Estimated by a model fitted to DFT

[ML-HSE06] ferroelectric orthorhombic HfO2, substitutional B on the Hf sublattice next to In substituting for Hf: reaction energy gain for B_Hf(-2) + In_Hf(-1) → B_Hf–In_Hf(-3) = -0.03 eV
[ML-predicted HSE06] 4H-SiC, O interstitial adjacent to the Al_C substitutional defect (remark: shallow levels aren't counted): distance of the 0/-1 level below the conduction band = 1.12 eV